Machine-learning estimates, not calculations

{"formula": "β-Ga2O3", "case": "substitutional As on the Ga sublattice beside Al in place of one Ga atom", "xc": "ML-estimated HSE06", "binding energy (positive if they attract) (Al_Ga(0) + As_Ga(+2) → Al_Ga–As_Ga(+2)) [eV]": 0.01}
{"formula": "BeO", "sg": "P63mc", "case": "interstitial Cr atom, q = +2, wurtzite", "xc": "ML-estimated HSE06", "long-range migration barrier [eV]": 1.87}
{"formula": "GaP", "sg": "F-43m", "case": "migration of interstitial Hf, zinc-blende, charge +1", "xc": "ML-predicted r2SCAN", "migration barrier [eV]": 1.91}
{"formula": "silicon", "case": "Fe_i-N_i complex", "xc": "ML-HSE06", "remark": "shallow levels aren't counted", "energy of the +1/0 transition below the conduction band bottom [eV]": 0.59}